Estimated by a model fitted to DFT

crystal & symmetry & system & theory & remark & result \\
\hline
baddeleyite-type HfO2 & - & interstitial Cu paired with a Cu atom at an interstitial site & ML-HSE06 & - & equilibrium binding energy at the host's own trapped hole's level -1.6 eV \\
4H-SiC & - & Mg on Si's site next to interstitial Cl & ML-estimated HSE06 & - & neutral-state association energy 4.06 eV \\
α-Al2O3 & R-3c & complex of a Be_Al substitution and an iron atom occupying an aluminum site & ML-estimated HSE06 & shallow levels aren't counted & transition level above valence band (-1/-2) 4.77 eV \\
InP & F-43m & Mo_In with a neighbouring V_In carrying total charge 0, zinc-blende & ML-estimated HSE06 & - & migration barrier 2.08 eV \\
rhombohedral LaAlO3 & R-3c & extra, interstitial La atom beside O at a La site & ML-estimated HSE06 & shallow levels aren't counted & position of the +3/+2 level above the VBM 1.76 eV \\
BN & F-43m & B-site Be with an adjacent B vacancy [-4], zinc-blende & ML-predicted r2SCAN & - & migration barrier 2.96 eV \\
diamond cubic Si & - & vacancy on the Si sublattice paired with an extra Mn atom between lattice sites at nearest-neighbour distance & ML-estimated HSE06 & - & energy released by the reaction v_Si(-1) + Mn_i(0) → v_Si–Mn_i(-1) 2.93 eV \\
bulk 2H-MoS2 & - & Cu_Mo substitution next to Y on the Mo site & ML-estimated HSE06 & shallow levels aren't counted & position of the -2/-3 level above the VBM 0.97 eV \\
C & Fd-3m & first-neighbour pair formed by the N_C substitutional defect and the Cr interstitial & ML-HSE06 & - & binding energy (Fermi level at the conduction band's bottom) 2.91 eV \\
zinc-blende SiGe & - & 1NN complex of Mn at an interstitial site with Ba at a site normally held by Si, an ordered alloy & estimated HSE06 & - & equilibrium binding energy at the conduction band's bottom 0.81 eV \\
monoclinic ZrO2 & - & F interstitial adjacent to the O interstitial & surrogate HSE06 & shallow levels aren't counted & E(-1/-3) − E_VBM 2.6 eV \\
CaF2 & - & Sb interstitial with charge +3, fluorite-type & surrogate r2SCAN & - & migration barrier 1.94 eV \\
wurtzite GaN & - & extra Ni atom between lattice sites paired with one Mg atom in place of a host Ga atom at nearest-neighbour distance & ML-HSE06 & - & fixed-charge binding energy (q = +1) 1.49 eV \\
ZnTe & - & complex formed by Fe at the Zn position and interstitial vanadium & estimated HSE06 & - & pairing energy for neutral defects (energy released on pairing) 0.41 eV \\
HfZrO4 & Pc & manganese migration by the interstitial mechanism, ordered ferroelectric, charge +2 & estimated r2SCAN & - & energy barrier for diffusion (excluding formation) 2.43 eV \\
wurtzite AlN & - & Ar in interstitial configuration, q = 0 & ML-r2SCAN & - & energy barrier for diffusion (excluding formation) 0.98 eV \\
BeO & P63mc & I migration by the vacancy mechanism, wurtzite, on O's site, paired with a vacancy of O, charge +3 & ML-r2SCAN & - & energy barrier for diffusion (excluding formation) 3.76 eV \\
diamond-cubic Ge & Fd-3m & Fe_Ge-Si_Ge pair & ML-predicted HSE06 & - & defect-pair binding energy for Fe_Ge(0) + Si_Ge(0) → Fe_Ge–Si_Ge(0) 0 eV \\
crystalline InGaZnO4, with Ga and Zn ordered in rows & - & complex of titanium on the gallium site and the gallium vacancy & estimated HSE06 & - & binding energy (positive if they attract) (Ti_Ga(+1) + v_Ga(-3) → Ti_Ga–v_Ga(-2)) 1.56 eV \\
anatase TiO2 & - & Si_Ti-Cu_i pair & surrogate HSE06 & shallow levels aren't counted & transition level above valence band (+3/+2) 0.57 eV \\
beta-Ga2O3 & C2/m & H_i defect in the first coordination shell of Li at an interstitial site & estimated HSE06 & shallow levels aren't counted & transition level above valence band (+2/0) 4.06 eV \\
tetragonal SrTiO3 & - & nearest-neighbour configuration of the Cl_O substitutional defect and Mn substituting for Ti & ML-estimated HSE06 & - & complex binding energy for total charge -1 0.25 eV \\
zircon-type HfSiO4 & - & O_Hf substitutional defect and interstitial Cu on neighbouring sites & estimated HSE06 & - & binding energy (positive if they attract) (O_Hf(-1) + Cu_i(+1) → O_Hf–Cu_i(0)) 2.99 eV \\
zinc-blende GaAs & - & Li at an interstitial site next to F occupying one As site & estimated HSE06 & - & binding energy (positive if they attract) (Fermi level at the valence band's top) -0.39 eV \\
Nb & Im-3m & Ge substituting Nb and migrating via a Nb vacancy, bcc & surrogate r2SCAN & - & rate-limiting migration barrier 1 eV \\
rock-salt MgO & - & O vacancy paired with the O vacancy & ML-estimated HSE06 & shallow levels aren't counted & transition level above valence band (+4/+3) 1.9 eV \\
2H-WSe2 & - & Sn-on-W substitution immediately neighbouring W occupying one Se site & ML-HSE06 & - & E_B (neutral) 0.08 eV \\
c-In2O3 & - & nearest-neighbor pair of a nitrogen interstitial and a carbon interstitial & ML-estimated HSE06 & - & complex binding energy with E_F at mid-gap 1.23 eV \\
rutile GeO2 & - & Sr_Ge-Fe_i complex & ML-estimated HSE06 & - & binding energy associated with Sr_Ge(-2) + Fe_i(+1) → Sr_Ge–Fe_i(-1) 1.22 eV \\
alpha-quartz SiO2 & P3221 & Al occupying one Si site and interstitial C on neighbouring sites & estimated HSE06 & - & association energy for Al_Si(-1) + C_i(+2) → Al_Si–C_i(+1) 3.08 eV \\